## CdGa4P4S in R3m, interstitial H, in the growth that favours it most
ML-r²SCAN with HSE06 band edges results
remark: further charges may be stable
E_form at the VBM (q = -1): 3.4 eV